- monolayer MoTe2 on Zn(10-10): ML-r²SCAN+rVV10 energy per unit area to separate the interface into unrelaxed slabs 0.4 J m⁻²
- Ge1 S1 Se1 in P2_1/c, Ga incorporated on the Ge sublattice (Ga_Ge): ML-r²SCAN+rVV10 with HSE06 band edges (remark: further charges may be stable) (1−/0) CTL above the VBM 0.7 eV